Machine-learning estimates, not calculations

orthorhombic MoGe₂(001) on top of cubic MgAu(110) by ML-r2SCAN+rVV10 => work of separation (WoS) 2.21 J/m2
Pm-3m HoTl(110) on Pnma Ca3SiO(001) by ML-r2SCAN+rVV10 (remark: this method failed a lab check: work of separation) => work of separation (WoS) 1.3 J/m2
tetragonal RuO₂(100) on top of cubic LaRh₂(110) by ML-r2SCAN+rVV10 => work of separation (WoS) 3.56 J/m2
P-6m2 NbN(10-10) on R-3m Sb(01-15) by ML-r2SCAN+rVV10 => work of separation (WoS) 0.42 J/m2
Pm-3m SmRh(100) on Cmcm ScSi(111) by ML-r2SCAN+rVV10 => work of separation (WoS) 3.54 J/m2
hexagonal TaB₂(0001) on top of hexagonal NbAu₂(112̄0) by ML-r2SCAN+rVV10 => work of separation (WoS) 4.8 J/m2
orthorhombic NiGe(101) on top of hexagonal Sc₅Ge₃(0001) by ML-r2SCAN+rVV10 => work of separation (WoS) 3.04 J/m2
I4/mcm CuAl2(110) on P63/mmc GaS(0001) by ML-r2SCAN+rVV10 (remark: this method failed a lab check: work of separation) => work of separation (WoS) 0.39 J/m2
trigonal IrGe₄(101̄1) on top of tetragonal Ta₃B₂(100) by ML-r2SCAN+rVV10 => work of separation (WoS) 3.83 J/m2
hexagonal ZrB₂(101̄1) on top of cubic Ca(110) by ML-r2SCAN+rVV10 => work of separation (WoS) 1.95 J/m2
monoclinic TaAs₂(101̄) on top of hexagonal Zn(0001) by ML-r2SCAN+rVV10 => work of separation (WoS) 1.01 J/m2
P-3m1 MgI2(0001) on R-3c Ga2O3(0001) by ML-r2SCAN+rVV10 => work of separation (WoS) 0.3 J/m2
orthorhombic CaH₂(001) on top of hexagonal AlN(101̄0) by ML-r2SCAN+rVV10 => work of separation (WoS) 1.6 J/m2
tetragonal Gd₂BiO₂(001) on top of tetragonal Y₂BiO₂(103) by ML-r2SCAN+rVV10 => work of separation (WoS) 1.77 J/m2
rhombohedral Ni₃C(011̄2) on top of trigonal Ti₃O(101̄0) by ML-r2SCAN+rVV10 => work of separation (WoS) 5 J/m2
Fm-3m TbTe(100) on Fm-3m Pd(111) by ML-r2SCAN+rVV10 => work of separation (WoS) 2.78 J/m2